Estimates, from a fitted model

ML-estimated highest phonon frequency (LaY$_3$Ta$_4$O$_{16}$): 820 cm⁻¹

ML-estimated band gap energy (AsLi$_5$O$_5$): 5.27 eV

ML-estimated heat of formation (MnPbO2): -1.49 eV/atom

ML-estimated band gap energy (LaCrMn$_5$Te$_2$Se$_6$): 0.06 eV

ML-estimated band gap energy (La$_4$Ni(YS$_5$)$_2$): 1.51 eV

ML-estimated band gap energy (Cs$_3$Cr$_2$P$_3$S$_{12}$): 1.83 eV

ML-estimated Young's modulus (Ca(HS)$_2$): 30.0 GPa

ML-estimated Debye temperature (ZrNi$_2$Sb): 280 K